Estimates, from a fitted model

Columns: ML-estimated Debye characteristic temperature [K]; ML-estimated average volume per atom [Å^3]
Pd$_{2}$Eu$_{2}$Ca [I4/mmm, tetragonal] 173 27.5
HfLuGe 260 21.4
Co$_{2}$Au 291 13.11
Ge2Ru 444 15.29
Nb$_{3}$P 377 16.25
InEu$_{2}$Yb$_{3}$ 135 37.7
GdS$_{3}$ 263 21.2
NdGeO$_{3}$ 412 13.60